Surrogate-model predictions for known or invented materials:

Compound	Functional	Remark	Result
Mg solute in Ir at 700 K	ML-r²SCAN	-	ΔG_seg at grain boundaries -0.4 eV
cubic Ir (111)/cubic CdS (110)	ML-r2SCAN+rVV10 with HSE06 band edges	this method failed a lab check	n-type barrier height 0.0 eV